Neural-network predictions (not simulated directly):

Compound  Theory  Remark  Estimated Tauc gap energy ET [eV]
amorphous Si91Zr9 oxynitride with 64% N  ML-r2SCAN with HSE06's shift  a learned potential made the glass; this method failed a lab check  3.75
amorphous Si64Y36 oxynitride with 69% N  ML-r2SCAN with HSE06's shift  a learned potential made the glass; this method failed a lab check  4.15
amorphous Ag54Si14Se32  ML-r2SCAN with HSE06's shift  a learned potential made the glass; this method failed a lab check  1.21
amorphous lutetium silicon titanium oxynitride (Lu0.75Si0.2Ti0.05O0.65N0.65)  ML-r2SCAN with HSE06's shift  a learned potential made the glass; this method failed a lab check  3.38
a-B0.71Si0.29O1.65  ML-r2SCAN with HSE06's shift  a learned potential made the glass; this method failed a lab check  8.08
amorphous Ta75Si18Sr7 oxide  ML-r2SCAN with HSE06's shift  a learned potential made the glass; this method failed a lab check  4.79
amorphous W42Hf39Co11La8 oxide  ML-r2SCAN with HSE06's shift  a learned potential made the glass; this method failed a lab check  4.18
Ta0.79Ge0.13Sb0.08 amorphous alloy  ML-r2SCAN with HSE06's shift  a learned potential made the glass; this method failed a lab check  2.74
a-Sb0.56Te0.26As0.18  ML-r2SCAN with HSE06's shift  a learned potential made the glass; this method failed a lab check  0.29
a-Hf0.33Si0.29Ti0.3Zr0.08Ox  ML-r2SCAN with HSE06's shift  a learned potential made the glass; this method failed a lab check  4.42
amorphous silicon aluminum oxynitride (Si0.82Al0.18O1.413N0.331)  ML-r2SCAN with HSE06's shift  a learned potential made the glass; this method failed a lab check  5.96
amorphous hafnium tin oxynitride (Hf0.9Sn0.1O0.494N1.004)  ML-r2SCAN with HSE06's shift  a learned potential made the glass; this method failed a lab check  2.85
amorphous As40Ge15Sb20Te25  ML-r2SCAN with HSE06's shift  a learned potential made the glass; this method failed a lab check  0.47
a-B0.41Hf0.32Si0.27O1.79  ML-r2SCAN with HSE06's shift  a learned potential made the glass; this method failed a lab check  6.20
a-Al0.65Ba0.35O1.33  ML-r2SCAN with HSE06's shift  a learned potential made the glass; this method failed a lab check  5.24
a-Ge0.52Sb0.3Se0.18  ML-r2SCAN with HSE06's shift  a learned potential made the glass; this method failed a lab check  0.27
amorphous Ta50Pb31Al19 oxide  ML-r2SCAN with HSE06's shift  a learned potential made the glass; this method failed a lab check  4.26
amorphous Al57Sb26P12Si5 oxide  ML-r2SCAN with HSE06's shift  a learned potential made the glass; this method failed a lab check  4.21
a-Zr0.42La0.39Hf0.19O1.8  ML-r2SCAN with HSE06's shift  a learned potential made the glass; this method failed a lab check  5.25
amorphous aluminum tantalum oxynitride (Al0.52Ta0.48O1.644N0.224)  ML-r2SCAN with HSE06's shift  a learned potential made the glass; this method failed a lab check  4.22
amorphous silicon calcium aluminum oxynitride (Si0.74Ca0.19Al0.07O0.779N0.664)  ML-r2SCAN with HSE06's shift  a learned potential made the glass; this method failed a lab check  5.19
amorphous Te57W25Ta13Zr5 oxide  ML-r2SCAN with HSE06's shift  a learned potential made the glass; this method failed a lab check  3.66
a-In0.81Nb0.19O1.69  ML-r2SCAN with HSE06's shift  a learned potential made the glass; this method failed a lab check  2.97
amorphous Ge20Si11B6Se63  ML-r2SCAN with HSE06's shift  a learned potential made the glass; this method failed a lab check  1.73
amorphous zirconium scandium hafnium oxynitride (Zr0.71Sc0.17Hf0.12O0.841N0.716)  ML-r2SCAN with HSE06's shift  a learned potential made the glass; this method failed a lab check  3.10
a-Te0.77Zr0.17As0.06  ML-r2SCAN with HSE06's shift  a learned potential made the glass; this method failed a lab check  0.80
a-Si0.45Al0.27La0.18Y0.1O1.72  ML-r2SCAN with HSE06's shift  a learned potential made the glass; this method failed a lab check  6.49
a-Si0.66Ge0.26Nb0.08O2.04  ML-r2SCAN with HSE06's shift  a learned potential made the glass; this method failed a lab check  5.42
glassy bismuth barium zirconium oxynitride (Ba/(Bi+Ba+Zr) = 0.27, Zr/(Bi+Ba+Zr) = 0.11, N/(N+O) = 0.41)  ML-r2SCAN with HSE06's shift  a learned potential made the glass; this method failed a lab check  2.34
a-B0.54Si0.35P0.11O1.78  ML-r2SCAN with HSE06's shift  a learned potential made the glass; this method failed a lab check  7.97
a-Y0.55Hf0.25Zr0.17Si0.03O1.72  ML-r2SCAN with HSE06's shift  a learned potential made the glass; this method failed a lab check  5.39
amorphous Sb40Ge7Te38Se15  ML-r2SCAN with HSE06's shift  a learned potential made the glass; this method failed a lab check  0.67